{"compound": "monoclinic Ni3Sn4(20-1) contact to tetragonal Na2HgO2(001)", "method": "ML-r²SCAN+rVV10 with HSE06 band edges", "remark": "this method failed a lab check", "φBn [eV]": 0.93}
{"compound": "Fm-3m PtIn2(111) on Fm-3m UN2(111)", "method": "ML-r²SCAN+rVV10 with HSE06 band edges", "remark": "this method failed a lab check", "φBn [eV]": 0.31}